Task: estimate the ML-DFT (r2SCAN) result for La6CoRuGa2 [Fm-3m].
Answer: −ε′/ε″ (633 nm) 0.14

Task: estimate the ML-r2SCAN+rVV10 result for La3MoAs5 [No. 1].
Answer: magnetization 0.013 T

Task: estimate the ML-r2SCAN+rVV10 result for Pt(111) on B-ended W2B(001) (CuAl2 structure).
Answer: separation between the metal and substrate slabs 1.57 Å

Task: estimate the ML-DD-RSH-CAM result for In on Cd's site in Cd3ZnS4 [P-43m] (remark: further charges may be stable).
Answer: donor level (0/1+) below Ec 0.14 eV

Q: What does ML-r2SCAN+rVV10 give for Sb14H30N8O4Pt [No. 2]?
A: The elastic stiffness C11 is 40 GPa.

Q: What does ML-r2SCAN+rVV10 shifted to the HSE06 gap give for Bi2TePtS4 [No. 146]?
A: The static electronic birefringence is 0.263.

Task: estimate the ML-DFT (r2SCAN) result for Hf2VNi15At6 [No. 65].
Answer: transverse speed of sound 1.66 km s⁻¹

Task: estimate the ML-r2SCAN+rVV10 shifted to the HSE06 gap result for H3BO3 [No. 2].
Answer: direct optical absorption onset E_onset at 10 μm⁻¹ 9.62 eV

Task: estimate the ML-r2SCAN+rVV10 result for KGaO2 [No. 164].
Answer: net magnetization 0.000 μB per atom

Task: estimate the ML-r2SCAN+U shifted to the HSE06 gap result for Mg5Fe2BiO9 [No. 2].
Answer: Abbe number 12.7

Q: What does ML-hybrid DFT (HSE06) give for an O_{i} center in β'-Sm2Mo3O12 (remark: further charges may be stable; 4f levels left out)?
A: The donor level (0/1+) below Ec is 3.56 eV.

Task: estimate the ML-DFT (r2SCAN) result for Nb4Au2CN [No. 164].
Answer: √⟨v_F²⟩ 4.74 ×10⁵ m/s

Q: What does ML-DFT (r2SCAN) give for Sr7IrF18 [C222]?
A: The electron polaron mass is 10.2 m0.

Q: What does ML-DFT (r2SCAN) give for Sr4VH3O6F4 [No. 92]?
A: The maximum phonon frequency is 3734 cm^-1.

Task: estimate the ML-DFT (r2SCAN) result for LiAl4Zn4Ag3O12 [C2/c].
Answer: ZPE 69.6 meV per atom

Q: What does ML-DFT (r2SCAN) give for a (110)-oriented surface of GdY15O24 [No. 5] (from the bulk band edges)?
A: The electron affinity (EA) is 0.57 eV.

Q: What does ML-DFT (r2SCAN) give for KAgHfS3 [No. 63] (at 300 K)?
A: The median relaxation time τ of the heat carriers is 3.82 ps.

Q: What does ML-DFT (r2SCAN) give for BaZn4Te3Pt8 [Cmcm]?
A: The ε2^inter(2 eV) is 19.0.

Task: estimate the ML-DFT (r2SCAN) result for Cs4Al4Ag3P5S3O19 [No. 36].
Answer: elastic stiffness C44 14.7 GPa

Task: estimate the ML-r2SCAN+U result for Nd3LuO6 [No. 36] (at 300 K).
Answer: phonon thermal conductivity parallel to c 4.7 W m⁻¹ K⁻¹

Task: estimate the ML-r2SCAN, against HSE06's band edges result for a Zn_{Ti} center in BaTiO3 [No. 99].
Answer: energy separation between the deepest defect level and the nearest band edge 0.52 eV

Task: estimate the ML-DFT (r2SCAN) result for Ta12WAs3 [No. 47].
Answer: hyperbolic spectral bandwidth Δ(ħω) 0.000 eV

Task: estimate the ML-DFT (r2SCAN) result for CaRh2Ga3 [No. 191].
Answer: bulk modulus (K) 112 GPa

Task: estimate the ML-DFT (r2SCAN) result for CaTi2O5 [C2/c] (at 300 K).
Answer: heat-capacity-weighted anharmonic phonon linewidth as a percentage of frequency 4.17